Surrogate-model predictions

{"compound": "InS (010) [Pnnm] covered by MgSiN2 (010) [Pna2_1]", "method": "ML-predicted r2SCAN+rVV10", "work of separation [J/m2]": 1.11}
{"compound": "Ca2Sn (100) [Pnma] covered by Co2B (101) [I4/mcm]", "method": "ML-predicted r2SCAN+rVV10", "remark": "this method failed a lab check: work of separation", "work of separation [J/m2]": 1.91}
{"compound": "ThNi2 (0001) [P6/mmm] covered by LaZn5 (10-10) [P6/mmm]", "method": "ML-predicted r2SCAN+rVV10", "work of separation [J/m2]": 3.59}
{"compound": "KMgF3 (110) [Pm-3m] covered by Yb (100) [Fm-3m]", "method": "ML-predicted r2SCAN+rVV10", "remark": "this method failed a lab check: work of separation", "work of separation [J/m2]": 0.91}
{"compound": "CuInTe2 (001) [I-42d] covered by YSe (100) [Fm-3m]", "method": "ML-predicted r2SCAN+rVV10", "remark": "this method failed a lab check: work of separation", "work of separation [J/m2]": 1.14}
{"compound": "P63/mcm Sc5Ge3(10-10) on I4/mmm TiH2(101)", "method": "ML-predicted r2SCAN+rVV10", "work of separation [J/m2]": 2.15}
{"compound": "Fm-3m Pt(110) on R-3c InF3(01-12)", "method": "ML-predicted r2SCAN+rVV10", "remark": "this method failed a lab check: work of separation", "work of separation [J/m2]": 0.86}
{"compound": "Mo3Si (100) [Pm-3n] covered by Co2B (110) [I4/mcm]", "method": "ML-predicted r2SCAN+rVV10", "work of separation [J/m2]": 5.1}
{"compound": "P-6m2 MoP(10-10) on P6/mmm TaB2(0001)", "method": "ML-predicted r2SCAN+rVV10", "work of separation [J/m2]": 4.35}
{"compound": "Pm-3m KHgF3(110) on R3c ZnSnO3(11-20)", "method": "ML-predicted r2SCAN+rVV10", "work of separation [J/m2]": 1.43}
{"compound": "YbIn (100) [Pm-3m] covered by YIr2 (111) [Fd-3m]", "method": "ML-predicted r2SCAN+rVV10", "work of separation [J/m2]": 3.1}
{"compound": "W (111) [Pm-3n] covered by Bi2Ir2O7 (111) [Fd-3m]", "method": "ML-predicted r2SCAN+rVV10", "work of separation [J/m2]": 4.67}
{"compound": "LaNbO4 (110) [C2/c] covered by BiNbO4 (110) [Pnna]", "method": "ML-predicted r2SCAN+rVV10", "work of separation [J/m2]": 1.14}
{"compound": "Ca3Ti2O7 (110) [Cmc2_1] covered by K3P (10-10) [P6_3/mmc]", "method": "ML-predicted r2SCAN+rVV10", "work of separation [J/m2]": 0.9}
{"compound": "HfSi (210) [Pnma] covered by MoC (10-10) [P-6m2]", "method": "ML-predicted r2SCAN+rVV10", "work of separation [J/m2]": 3.64}
{"compound": "Cu2ZnSiTe4 (103) [I-42m] covered by NbTe4 (110) [P4/mcc]", "method": "ML-predicted r2SCAN+rVV10", "remark": "this method failed a lab check: work of separation", "work of separation [J/m2]": 0.38}
{"compound": "Ra (110) [Im-3m] covered by Cu (110) [Fm-3m]", "method": "ML-predicted r2SCAN+rVV10", "work of separation [J/m2]": 1.89}
{"compound": "Ba4Sb2O (001) [I4/mmm] covered by Zn3Mo2O9 (001) [P2_1/m]", "method": "ML-predicted r2SCAN+rVV10", "work of separation [J/m2]": 1.26}
{"compound": "TiB (101) [Pnma] covered by AlTi4N3 (0001) [P6_3/mmc]", "method": "ML-predicted r2SCAN+rVV10", "work of separation [J/m2]": 4.59}
{"compound": "Fm-3m NbN(100) on Fm-3m Tl2PtCl6(100)", "method": "ML-predicted r2SCAN+rVV10", "remark": "this method failed a lab check: work of separation", "work of separation [J/m2]": 0.63}
{"compound": "Sr3V2O8 (01-12) [R-3m] covered by PtIn2 (110) [Fm-3m]", "method": "ML-predicted r2SCAN+rVV10", "remark": "this method failed a lab check: work of separation", "work of separation [J/m2]": 0.65}
{"compound": "YAg (111) [Pm-3m] covered by Ni3N (10-11) [P6_322]", "method": "ML-predicted r2SCAN+rVV10", "work of separation [J/m2]": 4.03}
{"compound": "I4/mcm TiSb2(112) on Fm-3m Cu(111)", "method": "ML-predicted r2SCAN+rVV10", "work of separation [J/m2]": 2.14}
{"compound": "Rb2TeCl6 (110) [Fm-3m] covered by Mo (100) [Im-3m]", "method": "ML-predicted r2SCAN+rVV10", "remark": "this method failed a lab check: work of separation", "work of separation [J/m2]": 2.29}
{"compound": "VIr3 (100) [Pm-3m] covered by Mg (10-10) [P6_3/mmc]", "method": "ML-predicted r2SCAN+rVV10", "work of separation [J/m2]": 3.75}
{"compound": "P63/mmc V2AlC(10-10) on I-42d AgInS2(101)", "method": "ML-predicted r2SCAN+rVV10", "remark": "this method failed a lab check: work of separation", "work of separation [J/m2]": 1.38}
{"compound": "LaP (100) [Fm-3m] covered by Mg3NF3 (100) [Pm-3m]", "method": "ML-predicted r2SCAN+rVV10", "work of separation [J/m2]": 1.19}
{"compound": "HfZrO4 (001) [P2_1] [ferroelectric hafnia (100)] covered by HfB12 (100) [Fm-3m]", "method": "ML-predicted r2SCAN+rVV10", "remark": "this method failed a lab check: work of separation", "work of separation [J/m2]": 2.5}
{"compound": "W5Si3 (101) [I4/mcm] covered by V (110) [Im-3m]", "method": "ML-predicted r2SCAN+rVV10", "work of separation [J/m2]": 5.12}
{"compound": "AgIn5Se8 (001) [P-42m] covered by AlInP2 (100) [P-4m2] [zincblende (110)]", "method": "ML-predicted r2SCAN+rVV10", "work of separation [J/m2]": 0.35}
{"compound": "RbSmO2 (10-14) [R-3m] covered by LaFeO3 (100) [Pnma]", "method": "ML-predicted r2SCAN+rVV10", "work of separation [J/m2]": 0.95}
{"compound": "Tm (0001) [P6_3/mmc] covered by ZrRh3 (110) [Pm-3m]", "method": "ML-predicted r2SCAN+rVV10", "work of separation [J/m2]": 4.65}